1. melt-quenched amorphous La2O3/Al2O3-doped SiO2 (6 mol% La2O3 and 2.7 mol% Al2O3): an ML model of a learned potential density ρ 2.65 g/cm^3
2. melt-quenched amorphous Si0.88Al0.12O1.41N0.35: an ML model of a learned potential density ρ 2.46 g/cm^3